Estimates, from a fitted model

# ML-estimated static relative permittivity; ML-estimated Debye characteristic temperature [K]; ML-estimated melting temperature T_m [kelvins]
Sr<sub>2</sub>YPO<sub>6</sub> 15, 511, 2230
YCrSe<sub>3</sub> 17, 274, 1555
Pbca TlIn5O8 17, 346, 1648
Zn<sub>2</sub>LaNbO<sub>6</sub> 27, 419, 1722
MnPbO<sub>2</sub> 22, 253, 1452
SrTiGe<sub>3</sub>O<sub>9</sub> (P-6c2, no. 188) 12, 454, 1602
PbSn<sub>0.3</sub>Ti<sub>0.7</sub>O<sub>3</sub> 410, 304, 1372
ErO6VZr 17, 443, 1945
Ca₄PrAu₃Se₁₀ (calcium praseodymium gold selenide) (Cm) 18, 194, 1240
Yb<sub>0.9</sub>Sm<sub>0.1</sub>CrO<sub>3</sub> 21, 510, 2372
Na<sub>2</sub>MgHfO<sub>4</sub> 12, 529, 2108
K<sub>0.01</sub>Li<sub>0.99</sub>H<sub>3</sub>C<sub>3</sub>N<sub>3</sub>ClO<sub>3</sub> (R3m, no. 160) 4.7, 332, 528
HoCuO<sub>3</sub> 15, 421, 1749
PrInS<sub>3</sub> 21, 277, 1449
Ba0.67Cd0.33F2 12, 282, 1372
GdBiAs<sub>2</sub>O<sub>8</sub> 19, 355, 1438
TlDyO3 16, 317, 1838
Li<sub>3</sub>La<sub>2</sub>Bi<sub>2</sub>B<sub>9</sub>O<sub>21</sub> 15, 437, 1315
Mg<sub>0.87</sub>Fe<sub>0.13</sub>O 11, 829, 2214
Sr<sub>2</sub>ZnPd<sub>2</sub>O<sub>7</sub> (P-42<sub>1</sub>m, no. 113) 12, 370, 1502
Te<sub>0.9</sub>As<sub>0.1</sub> (P3<sub>1</sub>21, no. 152) 46, 150, 619
strontium hydroxide bromide (Sr(OH)Br) 7.4, 220, 979
Cs<sub>2</sub>Bi<sub>8</sub>O<sub>13</sub> 27, 188, 1096
Na<sub>0.6</sub>Li<sub>0.4</sub>LuPt<sub>2</sub>O<sub>4</sub> 14, 303, 1695
Rb2HClO 6.3, 179, 684
MgZrNb4Fe2O16 27, 524, 1719
Ba2Co(ClO)2 12, 261, 1392
Yb<sub>2</sub>CeTiAsO<sub>9</sub> 18, 431, 2035
Mg2Bi2S5 36, 244, 1222
RbHg(NO<sub>3</sub>)Cl<sub>2</sub> 6.7, 150, 543
BiAl₃S₅.₉₅Se₀.₀₅ 19, 275, 1257
CrInAgMoO8 12, 292, 1016